# Machine-learning estimates for real and hypothetical materials

ML-HSE06 run on Ca3LuN3 (#63) finished: high-frequency relative permittivity = 5.90
ML-r2SCAN and HSE06 run on CoFe2O4 (#227) finished: high-frequency relative permittivity = 5.23
ML-r2SCAN run on Ba3Sc6Al3CuTe17 (#20) finished: ε_∞ (r2SCAN) = 8.8
ML-HSE06, on the structure from r2SCAN run on Sr5Gd5Sc2Ti5Fe3O30 (#2) finished: high-frequency dielectric constant (HSE06) = 4.80
ML-r2SCAN and HSE06 run on K4ZrCu3PbF16 (#5) finished: high-frequency relative permittivity = 2.32
ML-r2SCAN run on FeAl2TeO8 (Cmmm) finished: high-frequency relative permittivity = 5.19
ML-HSE06 run on CsPuNbO6 (#88) finished: high-frequency relative permittivity = 3.80
ML-r2SCAN run on Sr2La2O7 (#74) finished: high-frequency relative permittivity = 3.75